Estimates, from a fitted model

compound | ML-estimated coefficient of thermal conductivity [W m⁻¹ K⁻¹]
O0.89Ti0.11CoGa: 4.34
Si3P3.71O0.209Pb0.011: 6.6
Ba0.98Mg0.02CO3: 2.13
Y3Sc5O12: 6.3
Zr3Sn3Sb4: 10.9
KY(MoS4)2: 1.70
CsBi2S2: 0.70
Tl4Sn3S6: 0.72
Li2ZrWO6 [R3, no. 146]: 3.43
Cu3Mo5O13F10: 2.00
CaPdO3: 6.3
GeTe5: 3.38
Rb3VSe4: 0.73
HfS1.8Se0.2: 4.41
CaGaBS4: 1.98
Al0.78B0.22N: 14.8
Tm0.96Yb0.04: 11.3
Fe4Si3Pt: 9.2
Ta2S7: 4.06
SePb3S2: 1.41
NaCuSi2: 4.09
EuBr2: 1.02
K2ZnP2S7: 1.17
FeLa2S4: 1.35